According to ML-r2SCAN, tetragonal Y2Cu3AgSn4 in #115 has a reflectance (dip in reflectance) of 51.1 %.